A fitted model's guesses for possibly hypothetical materials (not calculations):

CaGa2MoO6 in P21/c | ML-PBEsol+U | high-frequency dielectric constant: 4.85
YLa(InO3)2 in P63/m | ML-r2SCAN | r2SCAN electronic dielectric constant: 4.12
Y2MnGe4O12 in Cmme | ML-HSE06 | high-frequency dielectric constant: 3.30
BiFeO3 in Cm | ML-r2SCAN | high-frequency dielectric constant: 6.46
In2HgTe3I2 in C2 | ML-HSE06 | high-frequency dielectric constant: 6.86
PaAsO5 in Cmce | ML-r2SCAN | r2SCAN electronic dielectric constant: 3.87
ordered CuIn0.5Ga0.5S2 in I-4 | ML-r2SCANh | high-frequency dielectric constant: 6.81
Li2(OH)I in Pnma | ML-r2SCAN | high-frequency dielectric constant: 2.63
Cr8CoCd3S16 in P63mc | ML-r2SCAN | high-frequency dielectric constant: 8.7
Pt2PdHfO8 in P-1 | ML-r2SCAN | high-frequency dielectric constant: 9.6
SnHf2ThO8 in I-42m | ML-r2SCAN and PBEsol+U | high-frequency dielectric constant: 4.80
GaSc2AuO5 in P-6m2 | ML-r2SCAN | high-frequency dielectric constant: 5.23
Mo8Sr8Se7SF32 in Pbcm | ML-r2SCAN+U and HSE06 | high-frequency dielectric constant: 3.50
Zn2SiCN4 in P-3m1 | ML-r2SCAN | r2SCAN electronic dielectric constant: 4.76
chalcopyrite MgGeSb2 | ML-HSE06 | high-frequency dielectric constant: 12.0
SnCdLi2SbP3 in P1 | ML-HSE06 | high-frequency dielectric constant: 10.3
LuGeSbO6 in P312 | ML-HSE06 | high-frequency dielectric constant: 3.57
Tl4InGeIrCl12 in P312 | ML-r2SCAN and r2SCAN+rVV10 | high-frequency dielectric constant: 4.03
ZrThHfO6 in P-42m | ML-r2SCAN | high-frequency dielectric constant: 4.66
FePSe2S2 in P1 | ML-HSE06 | high-frequency dielectric constant: 6.56
CuCoF7 in Imma | ML-HSE06 | high-frequency dielectric constant: 3.17
NiP2O6 in Pbcn | ML-HSE06 | high-frequency dielectric constant: 2.85
TaTiRaRbO6 in P63/mmc | ML-r2SCAN | high-frequency dielectric constant: 4.80
InSrYS4 in Imma | ML-r2SCAN | high-frequency dielectric constant: 5.32